97BaO·3TiO2 glass was studied in ML-r²SCAN+rVV10 (remark: a learned potential made the glass), where its ρ equals 5.47 g/cm3. Within ML-r²SCAN+rVV10, Si0.52Hf0.28B0.1Zr0.1O0.876N0.716 glass (remark: a learned potential made the glass) is found to have a ρ of 5.08 g/cm3. amorphous Al62Ta25B13 was studied in ML-r2SCAN meta-GGA (remark: a learned potential made the glass), where its ρ equals 6.98 g/cm3. 31Ta2O5-62.1ZrO2-6.9Al2O3 glass (mol%) was studied in ML-r²SCAN+rVV10 (remark: a learned potential made the glass), where its ρ equals 6.52 g/cm3. Ti37B63 glass was studied in ML-r2SCAN meta-GGA (remark: a learned potential made the glass), where its ρ equals 4.75 g/cm3. Si0.86Zr0.14O0.878N0.748 glass was studied in ML-r²SCAN+rVV10 (remark: a learned potential made the glass), where its ρ equals 3.11 g/cm3. Within ML-r²SCAN+rVV10, 75BaO-25HfO2 glass (mol%) (remark: a learned potential made the glass) is found to have a ρ of 6.19 g/cm3. 67.8ZnO-17P2O5-15.2ZrO2 glass (mol%) was studied in ML-r²SCAN+rVV10 (remark: a learned potential made the glass), where its ρ equals 4.46 g/cm3. amorphous Si61Ca39 oxynitride with 30% N was studied in ML-r²SCAN+rVV10 (remark: a learned potential made the glass), where its ρ equals 2.84 g/cm3. Within ML-r²SCAN+rVV10, 76ZnO·14SnO2·10HfO2 glass (remark: a learned potential made the glass) is found to have a ρ of 6.36 g/cm3. Si0.44In0.41Hf0.15O1.093N0.468 glass was studied in ML-r²SCAN+rVV10 (remark: a learned potential made the glass), where its ρ equals 5.60 g/cm3. amorphous yttrium zirconium oxynitride (Zr/(Y+Zr) = 0.44, N/(N+O) = 0.23) was studied in ML-r²SCAN+rVV10 (remark: a learned potential made the glass), where its ρ equals 5.25 g/cm3. Within ML-r²SCAN+rVV10, Si0.55Ca0.29Ta0.16O1.151N0.426 glass (remark: a learned potential made the glass) is found to have a ρ of 3.89 g/cm3. glassy Fe53Hf25Co22 was studied in ML-r2SCAN meta-GGA (remark: a learned potential made the glass), where its ρ equals 10.44 g/cm3. Within ML-r²SCAN+rVV10, Hf0.94La0.06O0.944N0.684 glass (remark: a learned potential made the glass) is found to have a ρ of 9.77 g/cm3. Within ML-r2SCAN meta-GGA, amorphous W54Mo46 (remark: a learned potential made the glass) is found to have a ρ of 14.83 g/cm3. Within ML-r²SCAN+rVV10, 76.5TiO2-15.4Ga2O3-8Nb2O5 glass (mol%) (remark: a learned potential made the glass) is found to have a ρ of 4.29 g/cm3. Within ML-r²SCAN+rVV10, 35.1Al2O3-58.1SrO-6.8SiO2 glass (mol%) (remark: a learned potential made the glass) is found to have a ρ of 3.66 g/cm3. B0.75Y0.13Ba0.12O0.676N0.51 glass was studied in ML-r²SCAN+rVV10 (remark: a learned potential made the glass), where its ρ equals 3.29 g/cm3. Within ML-r²SCAN+rVV10, Ga23Si11Se60S6 glass (remark: a learned potential made the glass) is found to have a ρ of 4.05 g/cm3. 59HfO2-35SiO2-6PbO glass (mol%) was studied in ML-r²SCAN+rVV10 (remark: a learned potential made the glass), where its ρ equals 6.76 g/cm3. Within ML-r²SCAN+rVV10, amorphous Y60Ni32B8 oxide (remark: a learned potential made the glass) is found to have a ρ of 5.16 g/cm3. Within ML-r²SCAN+rVV10, 74.7TiO2-20.5Ga2O3-4.8MgO glass (mol%) (remark: a learned potential made the glass) is found to have a ρ of 4.27 g/cm3. Within ML-r²SCAN+rVV10, amorphous Hf79Mo21 oxide (remark: a learned potential made the glass) is found to have a ρ of 8.32 g/cm3. 60ZnO-21SiO2-15WO3-4SnO2 glass (mol%) was studied in ML-r²SCAN+rVV10 (remark: a learned potential made the glass), where its ρ equals 5.21 g/cm3. 77.2HfO2·21.3TiO2·1.5Al2O3 glass was studied in ML-r²SCAN+rVV10 (remark: a learned potential made the glass), where its ρ equals 8.30 g/cm3. Within ML-r²SCAN+rVV10, 77.6GeO2·20.4SiO2·2La2O3 glass (remark: a learned potential made the glass) is found to have a ρ of 3.52 g/cm3. glassy Ta56In44 was studied in ML-r²SCAN+rVV10 (remark: a learned potential made the glass), where its ρ equals 12.34 g/cm3. amorphous Ge56Pb37Sn7 oxide was studied in ML-r²SCAN+rVV10 (remark: a learned potential made the glass), where its ρ equals 5.98 g/cm3. amorphous La74Si19P7 oxide was studied in ML-r²SCAN+rVV10 (remark: a learned potential made the glass), where its ρ equals 5.55 g/cm3. Within ML-r²SCAN+rVV10, 56SnO2·44ZrO2 glass (remark: a learned potential made the glass) is found to have a ρ of 6.06 g/cm3. Within ML-r2SCAN meta-GGA, glassy Ni85Fe15 (remark: a learned potential made the glass) is found to have a ρ of 8.79 g/cm3.